Estimates for ideal, clean interfaces

We ran ML-r²SCAN+rVV10 on Bi<sub>12</sub>SiO<sub>20</sub>(110)/Bi<sub>4</sub>Ge<sub>3</sub>O<sub>12</sub>(110) and found that its interface separation energy is 1.3 J/m2.
When TiN(100)/Na<sub>2</sub>PtO<sub>2</sub>(001) is calculated with ML-r²SCAN+rVV10 (remark: this method failed a lab check: work of separation), the interface separation energy is 0.9 J/m2.
When CdTe(110)/BaO(100) is calculated with ML-r²SCAN+rVV10, the interface separation energy is 0.4 J/m2.
We ran ML-r²SCAN+rVV10 on NbIr(110)/Ba<sub>3</sub>SnO(110) and found that its interface separation energy is 1.6 J/m2.
We ran ML-r²SCAN+rVV10 on TiAl(101)/cubic C(110) (remark: this method failed a lab check: work of separation) and found that its interface separation energy is 5 J/m2.
We ran ML-r²SCAN+rVV10 on Au(111)/rock salt-type MgO(110) (remark: this method failed a lab check: a work of adhesion's change between two substrates) and found that its work of interfacial separation per unit area is 1.3 J/m2.
We ran ML-r²SCAN+rVV10 on ScSb(100)/Pd<sub>3</sub>Sn(111) and found that its interface separation energy is 1.8 J/m2.
When CuS(0001)/PtCoO<sub>2</sub>(0001) is calculated with ML-r²SCAN+rVV10, the interface separation energy is 3.4 J/m2.
When hexagonal NbN(10-11)/GeSb<sub>2</sub>Te<sub>4</sub>(0001) is calculated with ML-r²SCAN+rVV10 (remark: this method failed a lab check: work of separation), the interface separation energy is 1.8 J/m2.
We ran ML-r²SCAN+rVV10 on Pnnm RuSb2(101) on P42/mmc PtS(001) and found that its interface separation energy is 1.5 J/m2.
When CrSb(10-10)/MgGeP<sub>2</sub>(110) is calculated with ML-r²SCAN+rVV10 (remark: this method failed a lab check: work of separation), the interface separation energy is 1.6 J/m2.
When NbPd<sub>3</sub>(001)/Hf<sub>3</sub>AlN(001) is calculated with ML-r²SCAN+rVV10, the interface separation energy is 4.3 J/m2.
We ran ML-r²SCAN+rVV10 on Ti<sub>5</sub>Si<sub>3</sub>(10-10)/WB<sub>2</sub>(0001) and found that its interface separation energy is 5.3 J/m2.
We ran ML-r²SCAN+rVV10 on cubic ZrO<sub>2</sub>(110)/GdNbO<sub>4</sub>(010) and found that its interface separation energy is 1.3 J/m2.
When Dy<sub>2</sub>O<sub>2</sub>Te(103)/Ca<sub>2</sub>PI(0001) is calculated with ML-r²SCAN+rVV10, the interface separation energy is 0.2 J/m2.
We ran ML-r²SCAN+rVV10 on MgCu<sub>2</sub>(100)/Pd<sub>7</sub>Se<sub>2</sub>(10-1) and found that its interface separation energy is 3.1 J/m2.
We ran ML-r²SCAN+rVV10 on P63/mmc Ti2AlN(0001) on F-43m HfPdSn(110) (remark: this method failed a lab check: work of separation) and found that its interface separation energy is 4.1 J/m2.
When TmAu(110)/TiAl(110) is calculated with ML-r²SCAN+rVV10, the interface separation energy is 2.4 J/m2.
We ran ML-r²SCAN+rVV10 on Al(111)/AlInN<sub>2</sub>(110) [wurtzite (10-10)] (remark: this method failed a lab check: work of separation) and found that its interface separation energy is 1.9 J/m2.
We ran ML-r²SCAN+rVV10 on FeCo(110)/PtGe<sub>2</sub>(010) and found that its interface separation energy is 2.9 J/m2.
We ran ML-r²SCAN+rVV10 on Bi(0001)/Fe<sub>4</sub>N(100) and found that its interface separation energy is 1.8 J/m2.
When La<sub>2</sub>BiO<sub>2</sub>(103)/Ta<sub>2</sub>AlC(0001) is calculated with ML-r²SCAN+rVV10, the interface separation energy is 2.4 J/m2.
When rhombohedral BaTiO<sub>3</sub>(11-20)/trigonal GeO<sub>2</sub>(10-10) is calculated with ML-r²SCAN+rVV10, the interface separation energy is 2.3 J/m2.
When Ni(111)/molybdenum disilicide-type MoSi<sub>2</sub>(101) is calculated with ML-r²SCAN+rVV10 (remark: this method has passed no lab check, and failed one on pairs that react), the work of interfacial separation per unit area is 4.5 J/m2.
We ran ML-r²SCAN+rVV10 on Pnma Pt2Ge3(201) on P-62m Pt2Ge(10-10) and found that its interface separation energy is 2.7 J/m2.
We ran ML-r²SCAN+rVV10 on SrSn<sub>2</sub>As<sub>2</sub>(0001)/Nb<sub>3</sub>Te(111) and found that its interface separation energy is 2.1 J/m2.
When TiGe<sub>2</sub>(010)/cubic BN(100) is calculated with ML-r²SCAN+rVV10 (remark: this method failed a lab check: work of separation), the interface separation energy is 2.4 J/m2.
We ran ML-r²SCAN+rVV10 on Pm-3m BaZrO3(110) on I-42d AgGaSe2(101) and found that its interface separation energy is 0.8 J/m2.
When R-3m PtCoO2(01-12) on P63/mmc WSe2(0001) is calculated with ML-r²SCAN+rVV10 (remark: this method failed a lab check: work of separation), the interface separation energy is 0.5 J/m2.
We ran ML-r²SCAN+rVV10 on TiN(100)/Ti<sub>4</sub>O<sub>5</sub>(100) and found that its interface separation energy is 2.3 J/m2.
When GaGeTe(0001)/SnF<sub>3</sub>(111) is calculated with ML-r²SCAN+rVV10, the interface separation energy is 0.2 J/m2.
We ran ML-r²SCAN+rVV10 on MnSe(100)/WO<sub>3</sub>(001) and found that its interface separation energy is 0.6 J/m2.